Estimates from a network trained on simulations for possibly hypothetical materials (not first-principles results)

crystal & symmetry & method & remark & highest phonon wavenumber at q = 0 (without LO–TO splitting) [1/cm] \\
\hline
PdMoO$_3$ & P2$_1$/m & ML-r2SCAN+rVV10 & without LO-TO splitting & 800 \\
CsSmCdSe$_3$ & Cmcm & ML-r2SCAN+rVV10 & without LO-TO splitting & 206 \\
ScCo2 & Fd-3m & ML-r²SCAN & without LO-TO splitting & 311 \\
CuSi$_{16}$Ag$_2$Sn$_{12}$P$_7$ & P$\bar{1}$ & ML-r²SCAN & without LO-TO splitting & 443 \\
Sr$_4$Pb$_3$Cu$_2$S$_8$ & C2/m & ML-r²SCAN & without LO-TO splitting & 283 \\
BeSiO$_3$ & R$\bar{3}$ & ML-r²SCAN & without LO-TO splitting & 922 \\
RbSb$_3$Se$_2$ & P$\bar{3}$m1 & ML-r2SCAN+rVV10 & without LO-TO splitting & 199 \\
MgCdTi2O6 & R3 & ML-r2SCANh & without LO-TO splitting & 735 \\
RbKTeF$_6$ & P3 & ML-r²SCAN & without LO-TO splitting & 528 \\
Ba$_2$BiAlO$_6$ & P2$_1$/m & ML-r²SCAN & without LO-TO splitting & 719 \\
Ca2BiI & P-6m2 & ML-HSE & without LO-TO splitting & 206 \\
C$_{22}$H$_{14}$O & P$\bar{1}$ & ML-r²SCAN & without LO-TO splitting & 3222 \\
copper indium oxide (CuInO$_2$) & R$\bar{3}$m & ML-r²SCAN & without LO-TO splitting & 694 \\
SiTeSe & R$\bar{3}$m & ML-r2SCAN+rVV10 & without LO-TO splitting & 414 \\
indium oxybromide (InOBr) & R3m & ML-HSE06+D3 & without LO-TO splitting & 546 \\
MgBa$_2$S$_3$ & Cc & ML-r²SCAN & without LO-TO splitting & 359 \\
Cu4S(PS4)2 & Pnma & ML-r²SCAN & without LO-TO splitting & 610 \\
Ba2Na2Ca2LaGdS8 & R-3 & ML-r²SCAN & without LO-TO splitting & 290 \\
CsK2Ag3Bi2 & R-3m & ML-r²SCAN & without LO-TO splitting & 179 \\
Er$_2$(C$_2$O$_4$)(HVO$_3$)$_2$·4H$_2$O & P$\bar{1}$ & ML-r²SCAN & without LO-TO splitting & 3775 \\
La$_3$Nb$_2$Ga$_2$SiRu & P2$_1$3 & ML-r²SCAN & without LO-TO splitting & 302 \\
La$_3$ScO$_6$ & Cmc2$_1$ & ML-r2SCANh & without LO-TO splitting & 634 \\
AgZn$_2$AlSe$_4$ & I$\bar{4}$ & ML-r²SCAN & without LO-TO splitting & 346 \\
Rb$_2$CuTiO$_4$ & P$\bar{1}$ & ML-r2SCAN+U & without LO-TO splitting & 809 \\
Y$_2$W$_2$Ge$_2$C & C2/m & ML-r²SCAN & without LO-TO splitting & 753 \\
Ni$_2$TiGe & Fm$\bar{3}$m & ML-r²SCAN & without LO-TO splitting & 233 \\
PbAs2O6 & P63/mcm & ML-r²SCAN & without LO-TO splitting & 751 \\
Ni$_3$Mo$_4$O$_{15}$ & Pccn & ML-r2SCAN+U & without LO-TO splitting & 998 \\
Zn$_5$SeS$_4$ & P3m1 & ML-r2SCAN+rVV10 & without LO-TO splitting & 356 \\
YGe2N3 & I41/amd & ML-r²SCAN & without LO-TO splitting & 794 \\
NaOH·H2O & Pbca & ML-r2SCAN+rVV10 & without LO-TO splitting & 3746 \\
LaCuSe$_2$ & P2$_1$/c & ML-r²SCAN & without LO-TO splitting & 198 \\